Formula & Space group & Method & Transverse sound velocity [km s⁻¹] \\
\hline
NaLiAg6Pt4O12 & Pmm2 & ML-r²SCAN & 1.80 \\
AuMg2 & Fm-3m & ML-r²SCAN & 1.92 \\
Y2PtSn6 & Cmmm & ML-r²SCAN & 2.27 \\
AlAsS4 & P63/mcm & ML-r²SCAN & 2.25 \\